Learned estimates of DFT results for materials that may not exist (not calculations):

Compound & Space group & Functional & Modulus of rigidity [GPa] \\
\hline
V$_{11}$Ga$_3$Ag$_{10}$O$_{36}$ & C2/c, No. 15 & ML-r²SCAN+U & 21.6 \\